Calculated results with some random noise added

{"formula": "zincite (ZnO)", "case": "(Li_Zn–H_i) defect complex", "xc": "approximate hybrid DFT (HSE06)", "remark": "Li_Zn probably holds its hole too weakly here", "binding energy (positive if they attract) (Fermi level at the conduction band's bottom) [eV]": 1.15}
{"formula": "InGaZnO4", "sg": "P2/m, No. 10", "case": "(N_O–Sn_In) defect complex, an ordered alloy", "xc": "approximate hybrid DFT (HSE06)", "binding energy (positive if they attract) (N_O(0) + Sn_In(+1) → N_O–Sn_In(+1)) [eV]": -0.51}
{"formula": "diamond cubic Si", "case": "(Al_Si–V_Si) defect complex", "xc": "approximate hybrid DFT (HSE06)", "remark": "the host may rearrange around v_Si(-2)", "binding energy (positive if they attract) (Fermi level at the conduction band's bottom) [eV]": 1.22}
{"formula": "wurtzite AlN", "sg": "P63mc, No. 186", "case": "(Si_Al–Ti_Al) defect complex", "xc": "approximate hybrid DFT (HSE06)", "binding energy (positive if they attract) (Si_Al(+1) + Ti_Al(+1) → Si_Al–Ti_Al(+2)) [eV]": -0.4}
{"formula": "α-Al2O3", "sg": "R-3c, No. 167", "case": "(C_O–V_O) defect complex", "xc": "approximate hybrid DFT (HSE06)", "remark": "the host may rearrange around C_O–v_O(-3); a lower state of C_O–v_O(-3) may be missing", "binding energy (positive if they attract) (C_O(-2) + v_O(-1) → C_O–v_O(-3)) [eV]": 0.75}
{"formula": "monoclinic ZrO2", "case": "(La_Zr–Si_Zr) defect complex", "xc": "approximate hybrid DFT (HSE06)", "binding energy (positive if they attract) (La_Zr(-1) + Si_Zr(0) → La_Zr–Si_Zr(-1)) [eV]": 0.42}
{"formula": "monoclinic HfO2", "sg": "P21/c, No. 14", "case": "(Zr_Hf–Cu_i) defect complex", "xc": "approximate hybrid DFT (HSE06)", "binding energy (positive if they attract) (Zr_Hf(0) + Cu_i(-1) → Zr_Hf–Cu_i(-1)) [eV]": 0}
{"formula": "4H-SiC", "case": "(Ge_Si–H_i) defect complex", "xc": "approximate hybrid DFT (HSE06)", "binding energy (positive if they attract) (between neutral defects) [eV]": 0.39}
{"formula": "wurtzite GaN", "case": "(As_N–H_i) defect complex", "xc": "approximate hybrid DFT (HSE06)", "binding energy (positive if they attract) (As_N(0) + H_i(-1) → As_N–H_i(-1)) [eV]": 0.85}
{"formula": "zinc blende InP", "case": "(C_P–Cd_In) defect complex", "xc": "approximate hybrid DFT (HSE06)", "remark": "C_P–Cd_In can rearrange into a lower defect", "binding energy (positive if they attract) (C_P(-1) + Cd_In(-1) + h⁺ → C_P–Cd_In(-1)) [eV]": 0.44}
{"formula": "c-In2O3", "case": "(N_O–Ti_In) defect complex", "xc": "approximate hybrid DFT (HSE06)", "binding energy (positive if they attract) (between neutral defects) [eV]": 1.24}
{"formula": "low quartz (SiO2)", "case": "(Al_Si–S_O) defect complex", "xc": "approximate hybrid DFT (HSE06)", "binding energy (positive if they attract) (between neutral defects) [eV]": 2.58}
{"formula": "β-Ga2O3", "sg": "C2/m", "case": "vacancy of O next to interstitial H", "xc": "approximate hybrid DFT (HSE06)", "remark": "the atom fills the vacancy", "binding energy (positive if they attract) (between neutral defects) [eV]": 0.08}
{"formula": "zircon-type HfSiO4", "case": "(B_Si–Ti_Hf) defect complex", "xc": "approximate hybrid DFT (HSE06)", "binding energy (positive if they attract) (between neutral defects) [eV]": -0.15}
{"formula": "hexagonal La2O3", "sg": "P-3m1", "case": "N on O's site next to a vacancy of La", "xc": "approximate hybrid DFT (HSE06)", "remark": "the host may rearrange around N_O–v_La(0); the host may rearrange around v_La(0)", "binding energy (positive if they attract) (between neutral defects) [eV]": 4.32}
{"formula": "beta-Si3N4", "case": "(C_N–V_N) defect complex", "xc": "approximate hybrid DFT (HSE06)", "binding energy (positive if they attract) (C_N(+1) + v_N(+1) → C_N–v_N(+2)) [eV]": -0.26}
{"formula": "ordered Hf0.5Zr0.5O2", "sg": "Pc, No. 7", "case": "(W_Hf–Y_Zr) defect complex, an ordered alloy", "xc": "approximate hybrid DFT (HSE06)", "binding energy (positive if they attract) (W_Hf(+2) + Y_Zr(-1) → W_Hf–Y_Zr(+1)) [eV]": 0.47}
{"formula": "wurtzite BeO", "case": "(V_O–H_i) defect complex", "xc": "approximate hybrid DFT (HSE06)", "binding energy (positive if they attract) (v_O(-2) + H_i(-1) → v_O–H_i(-3)) [eV]": 0.8}
{"formula": "diamond-cubic Ge", "sg": "Fd-3m", "case": "Al on Ge's site next to a vacancy of Ge", "xc": "approximate hybrid DFT (HSE06)", "binding energy (positive if they attract) (Al_Ge(-1) + v_Ge(-2) → Al_Ge–v_Ge(-3)) [eV]": 0.85}
{"formula": "zinc blende Si0.5Ge0.5", "sg": "F-43m, No. 216", "case": "(Ga_Si–Ga_Si) defect complex, an ordered alloy", "xc": "approximate hybrid DFT (HSE06)", "binding energy (positive if they attract) (Fermi level at mid-gap) [eV]": -0.57}
{"formula": "CuAu-I ordered In0.5Ga0.5As", "sg": "P-4m2, No. 115", "case": "(Te_As–V_As) defect complex, an ordered alloy", "xc": "approximate hybrid DFT (HSE06)", "binding energy (positive if they attract) (between neutral defects) [eV]": -0.22}
{"formula": "rutile SnO2", "case": "(Al_Sn–Ga_Sn) defect complex", "xc": "approximate hybrid DFT (HSE06)", "remark": "the host may rearrange around Al_Sn–Ga_Sn(0)", "binding energy (positive if they attract) (between neutral defects) [eV]": 0.48}
{"formula": "cubic GaP", "case": "(Mg_Ga–Mg_Ga) defect complex", "xc": "approximate hybrid DFT (HSE06)", "binding energy (positive if they attract) (Fermi level at the conduction band's bottom) [eV]": -0.45}
{"formula": "rutile GeO2", "case": "(Sb_Ge–V_Ge) defect complex", "xc": "approximate hybrid DFT (HSE06)", "remark": "v_Ge(-4) may not be converged; v_Ge can rearrange into a lower defect", "binding energy (positive if they attract) (Sb_Ge(+1) + v_Ge(-4) → Sb_Ge–v_Ge(-3)) [eV]": 1.7}